Estimates from a network trained on simulations for possibly hypothetical materials (not first-principles results).

compound & space group & functional & plasma energy [eV] \\
\hline
FeLaAs & P4/nmm & ML-r2SCAN & 1.32 \\
Nd5Te & C2/c & ML-r2SCAN & 2.15 \\